formula	method	remark	work of separation W<sub>sep</sub> [J m⁻²]
hexagonal LaGa<sub>2</sub>(10-11) on a tetragonal K<sub>2</sub>HgO<sub>2</sub>(001) substrate	ML-r2SCAN+rVV10	this method failed a lab check	0.76